cubic Fe(100) contact to cubic CdSe(100)
functional: ML-r²SCAN+rVV10 with HSE06 band edges
remark: this method failed a lab check
EF − Ev at the interface: 1.16 eV